Surrogate-model predictions

crystal  space group  system  method  remark  result
germanium  -  P on Ge's site next to interstitial Cu  estimated HSE06  shallow levels aren't counted  position of the +2/0 level above the VBM 0.53 eV
SiGe, ordered as zinc blende (the real alloy is random)  -  Mg_Ge substitution paired with a vacancy on the germanium site  ML-HSE06  shallow levels aren't counted  energy of the 0/-2 transition above the valence band top 0.53 eV
wurtzite AlN  P63mc  complex of a Ti_Al substitution and a hydrogen atom at an interstitial site  surrogate HSE06  shallow levels aren't counted  ε(0/-1) − E_V 4.36 eV
α-Al2O3  R-3c  substitutional N on the O site and Ni occupying one Al site side by side  surrogate HSE06  -  stabilization energy of the pair in N_O(+2) + Ni_Al(+1) → N_O–Ni_Al(+3) 1.75 eV
bixbyite Sc2O3  -  As on O's site next to interstitial K  ML-HSE06  shallow levels aren't counted  energy of the 0/-2 transition below the conduction band bottom 0.08 eV
diamond  -  interstitial O atom with an extra C atom between lattice sites as its nearest neighbour  ML-estimated HSE06  shallow levels aren't counted  -1/-2 thermodynamic level (from VBM) 5.03 eV
YF3  -  Ta in interstitial configuration carrying total charge +2, orthorhombic  ML-r2SCAN  -  migration barrier 1.68 eV
rhombohedral LaAlO3  -  Si on O's site next to Ta on Al's site  ML-HSE06  shallow levels aren't counted  location of ε(-1/-2) above the valence band edge 5.07 eV
monoclinic HfO2  -  aluminum replacing a hafnium atom next to a hafnium vacancy  estimated HSE06  shallow levels aren't counted  E(0/-1) − E_VBM 1.23 eV
3C-SiC  -  interstitial Cr adjacent to the Mg_Si substitutional defect  estimated HSE06  -  binding energy evaluated at the valence band's top 2.03 eV
monoclinic ZrO2  -  one C atom in place of a host O atom paired with Mn at an interstitial site at nearest-neighbour distance  ML-predicted HSE06  -  binding energy of the +7 complex -0.44 eV
AlAs  F-43m  Ge migration by the interstitial mechanism, zinc-blende, charge +2  ML-estimated r2SCAN  -  energy barrier for diffusion (excluding formation) 1.38 eV
GaSb-I  -  Cl atom at an interstitial site paired with a Fe atom at an interstitial site  surrogate HSE06  -  binding energy (positive if they attract) (Cl_i(0) + Fe_i(0) → Cl_i–Fe_i(0)) 0.46 eV
CuAu-I ordered InGaAs2  -  substitutional Sc on the In sublattice beside Nb in place of one Ga atom, an ordered alloy  estimated HSE06  -  E_B (neutral) 0.06 eV
HfSiO4  I41/amd  1NN complex of a single F atom replacing O with one Ga atom in place of a host Hf atom  estimated HSE06  -  binding energy of the complex formed via F_O(-1) + Ga_Hf(-1) → F_O–Ga_Hf(-2) 0.56 eV
bixbyite Y2O3  -  interstitial Cd, q = +2  ML-predicted r2SCAN  -  rate-limiting migration barrier 0.97 eV
zinc-blende GaP  -  nearest-neighbor pair of substitutional magnesium on the gallium sublattice and substitutional arsenic on the gallium sublattice  ML-estimated HSE06  shallow levels aren't counted  +1/0 ionization level above the VBM 1.14 eV
InGaZnO4  P2/m  substitutional Re on the In sublattice paired with Sc substituting for Ga, an ordered alloy  estimated HSE06  -  binding energy (positive if they attract) (Re_In(+1) + Sc_Ga(0) → Re_In–Sc_Ga(+1)) 0.12 eV
monoclinic Ga2O3  -  complex of substitutional Zn on the Ga sublattice and a N atom at an interstitial site  ML-predicted HSE06  -  binding energy (positive if they attract) (Fermi level at mid-gap) 0.77 eV
HfZrO4  Pc  Re on the Hf sublattice paired with the Br-on-O substitution at nearest-neighbour distance, an ordered alloy  ML-predicted HSE06  shallow levels aren't counted  transition level above valence band (+4/+3) 2.3 eV
rutile GeO2  -  magnesium atom occupying a germanium site paired with substitutional zirconium on the germanium sublattice  ML-predicted HSE06  -  reaction energy gain for Mg_Ge(+1) + Zr_Ge(0) → Mg_Ge–Zr_Ge(+1) 0.32 eV
2H-MoS2  P63/mmc  substitutional Zn on the Mo sublattice paired with interstitial Na  ML-estimated HSE06  shallow levels aren't counted  0/-1 thermodynamic level (from VBM) 0.17 eV
zinc-blende GaAs  F-43m  N_i interstitial beside a Cl interstitial  estimated HSE06  shallow levels aren't counted  transition level above valence band (+2/+1) 0.07 eV
β-Si3N4  -  Re on interstitial sites in the +2 charge state  ML-predicted r2SCAN  -  diffusion barrier 0.94 eV